crystal & symmetry & method & result \\
\hline
Y₇Pt₃ & P6₃mc, #186 & ML-r2SCAN & ε″(633 nm) 17.5 \\
CsNaPH & P3m1, #156 & ML-r2SCAN+rVV10 shifted to the HSE06 gap & optical anisotropy Δn in the long-wavelength limit 0.090 \\